Compound & Method & Remark & n-type Schottky barrier height [eV] \\
\hline
MoNi4 on Si(110) & ML-r2SCAN with HSE06 band edges & this method failed a lab check & 0.55 \\